# Neural-network predictions for real and hypothetical materials

When a Cs-on-Bi antisite defect (Cs_Bi) in intermetallic CsRbBi₂ in P2₁/c, monoclinic (at the allowed chemical potentials that minimize its formation energy) is calculated with ML-r2SCAN with HSE06 band edges (remark: further charges may be stable), the formation energy for EF in the middle of the band gap is 1.2 eV.

We ran ML-r2SCAN+rVV10 with HSE06 band edges on a tetragonal SrO₂ (001)/tetragonal MgF₂ (100) junction and found that its VBO (SrO₂ − MgF₂) is 5.6 eV.

We ran an ML model of a learned potential on Si–As–S glass (8 at.% Si, 11 at.% As and 81 at.% S) and found that its density ρ is 2.1 g/cm3.

When Cd and Pb on each other's sites in CdPb2O5 in C2/c (charge: 0) is calculated with ML-r2SCAN, the formation energy of a pair of neighbouring anti-site defects is 0.6 eV.

We ran ML-r2SCAN+rVV10 on Mn₃Bi₄B₃Br₆ in P1̄, triclinic and found that its bulk elastic modulus is 19 GPa.

When the (100) surface of Sr7CaGa4Bi4O24 in P21/c (from the bulk band edges) is calculated with ML-HSE06, the ionisation energy is 7.0 eV.

We ran an ML model of a dielectric-dependent hybrid with spin–orbit coupling on the interface of SrZrO₃ with Ba₀.₅Sr₀.₅Sn₀.₂₅Ti₀.₇₅O₃ on LaInO₃(001) (remark: this method failed a lab check) and found that its CBO (Ba₀.₅Sr₀.₅Sn₀.₂₅Ti₀.₇₅O₃ − SrZrO₃) is -1.9 eV.

We ran ML-r2SCAN on Sc₄ZrN₂ (scandium zirconium nitride) in P6₃/mmc, hexagonal and found that its shear elastic modulus is 51 GPa.

We ran ML-r2SCAN on (Al,U)Ox-inserted amorphous SiO₂/HfO₂ (inserted cations: 50% Al, 50% U) (remark: a learned potential made the glass; this method failed a lab check; the HfO2 is largely crystalline) and found that its shift in threshold voltage is -0.01 V.

When 1L MoSSe (S side down)/Sn (100) is calculated with ML-r2SCAN+rVV10, the work of adhesion W_adh for rigid separation is 0.4 J m-2.

When MgCdGe₂As₄ in I4̄, tetragonal is calculated with ML-r2SCAN, the isotopically pure average lattice thermal conductivity at room temperature (r2SCAN, BTE) is 9 W/(m K).

When Ga/W site exchange in intermetallic WGa₃ in P6₃/mmc, hexagonal (charge: 0) is calculated with ML-r2SCAN, the formation energy of a pair of neighbouring anti-site defects is 2.4 eV.

We ran an ML model of a dielectric-dependent hybrid with spin–orbit coupling on the interface of La₀.₅Y₀.₅Al₀.₅In₀.₅O₃ with NaTaO₃ on SrTiO₃(001) (remark: this method failed a lab check) and found that its VBO (La₀.₅Y₀.₅Al₀.₅In₀.₅O₃ − NaTaO₃) is 0.1 eV.

When an isolated Pd solute atom in V in Im3̄m, cubic is calculated with ML-r2SCAN, the dissolution energy from the elemental solute is -1.0 eV.

We ran ML-r2SCAN and r2SCAN+rVV10 on CuAs₂HSO₃ in P1̄, triclinic and found that its static εr is 7.

When cubic Cu (100) deposited on cubic KMgF₃ (100) is calculated with ML-r2SCAN+rVV10 with HSE06 band edges (remark: this method failed a lab check), the φBn is 4.2 eV.

We ran ML-r2SCAN on Ra₃CaBe₃Nb₂O₁₂ in P1̄, triclinic (remark: without LO-TO splitting) and found that its highest optical phonon frequency at Γ is 929 cm^-1.

We ran ML-r2SCAN on RbBa₄Sb₃O in I4/mcm, tetragonal and found that its hole effective mass mh* is 1.1 m0.

We ran ML-r2SCAN on the (20-1) surface of In8Ga3Bi2 in C2/m and found that its E_vac − EF is 4.0 eV.

We ran ML-r2SCAN on the (001) surface plane of TiTa₂B₂ (titanium tantalum boride) in P4/mbm, tetragonal and found that its surface energy is 3.4 J m-2.

We ran ML-r2SCAN+rVV10 on the (11-1) surface of Sn2GeTe2Se4 in Cm and found that its ionisation energy is 5.5 eV.

We ran ML-r2SCAN+rVV10 on silicon germanium aluminum oxide glass (Ge/(Si+Ge+Al) = 0.11, Al/(Si+Ge+Al) = 0.04) (remark: a learned potential made the glass) and found that its density ρ is 2.4 g/cm3.

We ran ML-r2SCAN+rVV10 on NaPdPaTe₃ (sodium palladium protactinium telluride) in P2₁, monoclinic and found that its ΔEf is -0.9 eV atom⁻¹.

When Ca diffusion via vacancies in CaSn₂O₅ (calcium tin oxide) in C2, monoclinic (ion charge: 2, path: the easiest) is calculated with ML-r2SCAN on a learned potential's paths, the E_mig is 2.7 eV.

We ran ML-HSE06 on a Te vacancy (V_Te) in Ag₃NbTe₂S₂ in Cmm2, orthorhombic (remark: further charges may be stable) and found that its charge-state transition level (0/−) referenced to the VBM is 1.7 eV.

We ran ML-r2SCAN on the (110) surface plane of SnGeO₄ in P4̄2₁m, tetragonal and found that its ionisation energy is 7.9 eV.

We ran ML-r2SCAN+rVV10 on intermetallic Sr₂Pt₂Sn in C2/c, monoclinic and found that its shear elastic modulus is 32 GPa.

When ScSnTaO₆ (scandium tin tantalum oxide) in Pna2₁, orthorhombic is calculated with ML-HSE06, the predicted Eg is 5.2 eV.

We ran an ML model of a dielectric-dependent hybrid with spin–orbit coupling on the interface of β-Al₁.₅In₀.₂₅Ga₀.₂₅O₃ with β-Al₀.₂₅In₀.₂₅Ga₁.₅O₃ on β-AlGaO₃(2̄01) (remark: this method failed a lab check) and found that its CBO (β-Al₀.₂₅In₀.₂₅Ga₁.₅O₃ − β-Al₁.₅In₀.₂₅Ga₀.₂₅O₃) is -0.9 eV.

We ran ML-HSE06 with spin–orbit coupling on the interface of InₓGa₁₋ₓAs (x = 0.3125) with InₓGa₁₋ₓAs (x = 0.375) on InP(001) (remark: this method failed a lab check) and found that its CBO (In₀.₃₇₅Ga₀.₆₂₅As − In₀.₃₁₂₅Ga₀.₆₈₇₅As) is 0.0 eV.

We ran ML-r2SCAN on a Si₃Mo gate on a-SiO₂ (remark: a learned potential made the glass; this method failed a lab check) and found that its gate electrode EWF is 4.3 eV.

We ran ML-r2SCAN on InSiZnWOx glass (In:Si:Zn:W = 34:31:21:14) (remark: a learned potential made the glass) and found that its ε(0) is 11.